| crystal | functional | valence offset (film less substrate) [eV] |
|---|---|---|
| C2/c CaGa4O7(20-1) on P-3m1 SrMg2As2(10-11) | ML-r²SCAN+rVV10 with HSE06 band edges | -3.08 |
| cubic SiC2N4 (110)/cubic ZrO2 (111) heterojunction, fit 2 | ML-r²SCAN+rVV10 with HSE06 band edges | 0.60 |